Properties predicted by machine learning (not first-principles results):

- Ge0.8125Si0.1875/Sn0.09375Si0.90625 interface on a (001) Si substrate: ML-HSE06 + SOC (remark: this method failed a lab check) electron barrier from the first layer into the second -0.3 eV
- Sn2(PO4)F [P-421m]: ML-PBEsol+U electronic permittivity 3.9
- ScAs contact on β-Ga2O3 (-201): ML-r2SCAN with HSE06 band edges (remark: this method failed a lab check) electron barrier -0.1 eV
- La2Al3Ge [Pmm2]: ML-DFT-r2SCAN estimated band gap 0.0 eV